Please note that all values here are machine-learned estimates of the indicated method's results, not actual calculations or measurements. Some random noise has been added.

Checked the estimated HSE06 pairwise binding energy for the Al_Ga substitutional defect adjacent to substitutional Zn on the Ga site in Ga2O3 (C2/m) (remark: all defects neutral) and got 1.12 eV.
For reference, the estimated HSE06 binding energy (cost of moving the two defects far apart, all species neutral) for InP (F-43m) containing one Ba atom in place of a host In atom and the Si-on-In substitution as nearest neighbours is 1.63 eV.
The estimated HSE06 data give the association energy (energy released on pairing, with all species neutral) for the 1NN complex of Co occupying one Hf site with the S-on-O substitution in Hf0.5Zr0.5O2 in hafnia's polar orthorhombic form, with Hf and Zr in alternate (001) planes as 1.9 eV.
Our estimated HSE06 estimate of the binding energy for one Mo atom in an interstitial position immediately neighbouring Ag substituting for Zn in ZnTe (remark: all defects neutral) is 1.9 eV.
Based on estimated HSE06, the neutral-pair binding energy (positive when the pair is more stable than its separate neutral parts) for Ta on the Si sublattice in the first coordination shell of the C monovacancy in 3C-SiC is estimated at 2.0 eV.
For a defect pair in Hf0.5Zr0.5O2 in hafnia's polar orthorhombic form, with Hf and Zr in alternate (001) planes with C on the O sublattice next to S at an interstitial site, the neutral binding energy (referenced to the two isolated neutral defects, positive if pairing is favoured) expected from estimated HSE06 is 2.4 eV.
Q: What is the estimated HSE06 binding energy (cost of moving the two defects far apart, all species neutral) for a defect pair in SrTiO3 with Te occupying one O site next to Sb substituting for O? A: 1.3 eV.
Here the neutral complex binding energy for the nearest-neighbour pair of the Be_In substitutional defect and the Sr-on-In substitution in bixbyite In2O3 is given by estimated HSE06 as about 0.2 eV.
The estimated HSE06 functional places the defect-pair binding energy for WSe2 (P63/mmc) with the B interstitial sitting right next to the Sc_i defect (remark: all defects neutral) at 1.8 eV.
According to estimated HSE06, the pair binding energy for the As monovacancy paired with one Li atom in an interstitial position at nearest-neighbour distance in In0.5Ga0.5As, with In and Ga in alternate (001) planes (the real alloy is mostly random) (remark: all defects neutral) equals 1.08 eV.
Entry for monoclinic ZrO2 with the Sn-on-Zr substitution sitting right next to one Ge atom in place of a host Zr atom: estimated HSE06 neutral-pair binding energy (positive when the pair is more stable than its separate neutral parts) = about 0.48 eV.
The entry for one C atom in place of a host Se atom and the Hf_i defect side by side in zinc-blende ZnSe records the estimated HSE06 binding energy (neutral pair relative to its separate neutral parts, positive if bound) as 4.5 eV.
Density functional theory with estimated HSE06 puts the defect-pair binding energy for the Na_Hf substitutional defect with a single Cr interstitial as its nearest neighbour in HfO2 (P21/c) (remark: all defects neutral) at about 6.99 eV.
Result for zinc-blende GaSb containing the F_Sb substitutional defect and a single Cr interstitial as nearest neighbours (remark: all defects neutral), estimated HSE06 level, pairwise binding energy: about 1.9 eV.
